Surrogate-model predictions

Crystal  Functional  Remark  Work of interfacial separation [J/m2]
F-43m DyNiSb (100) covered by Immm Ti3B4 (001)  ML-predicted r2SCAN+rVV10  this method failed a lab check: work of separation  2.67
Fd-3m LaRu2 (110) covered by P63/mmc Mo2GaC (10-10)  ML-predicted r2SCAN+rVV10  -  3.14
Pmna PdP2O6 (210) covered by R-3m AgScO2 (0001)  ML-predicted r2SCAN+rVV10  -  0.91
F-43m ScAuSn (100) covered by P63/mmc beryllium (10-10)  ML-predicted r2SCAN+rVV10  this method failed a lab check: work of separation  2.2
Fm-3m lithium chloride (100) covered by I4/mmm tin(IV) fluoride (001)  ML-predicted r2SCAN+rVV10  -  0.14
Pmc21 ScAlN2(110) [wurtzite (10-10)] on Pm-3m SrTiO3(110)  ML-predicted r2SCAN+rVV10  -  1.55
P-31c Ti3O(10-11) on Pnma SrCO3(101)  ML-predicted r2SCAN+rVV10  this method failed a lab check: work of separation  1.22
F-43m silicon carbide (100) covered by Fm-3m holmium monotelluride (100)  ML-predicted r2SCAN+rVV10  this method failed a lab check: work of separation  2.72
P63/mmc MgMoN2 (10-12) covered by I4/mmm diplatinum silicide (100)  ML-predicted r2SCAN+rVV10  this method failed a lab check: work of separation  2.15
P-43m copper tantalum selenide (100) covered by Fd-3m YPt2 (110)  ML-predicted r2SCAN+rVV10  this method failed a lab check: work of separation  1.36
R-3m barium hexafluorotitanate (11-20) covered by F-43m zinc sulfide (110)  ML-predicted r2SCAN+rVV10  -  0.22
P63/mmc titanium (10-10) covered by Fd-3m MgCu2 (100)  ML-predicted r2SCAN+rVV10  -  3.38